Surrogate-model predictions for real and hypothetical materials (not calculations).

non-crystalline S57Se29Ge9Si5 by ML-r²SCAN+D3 (remark: a learned potential made the glass) => energy of formation (E_form) -0.1 eV/atom